Au4La6Se3Y2 [#10] by ML-r2SCAN -> estimated energy gap 0.0 eV
Au2CoSn4 [#12], neutral vacancy on the Au sublattice, Au-rich by ML-r2SCAN -> formation enthalpy 1.0 eV
Hf3CuC2Se2 [Amm2] by ML-r2SCAN -> estimated energy gap 0.0 eV
CdMgP4Si2 [#82], Ga dopant on a P site by ML-HSE06 (remark: further charges may be stable) -> charge-state transition level (0/−) referenced to the VBM 1.3 eV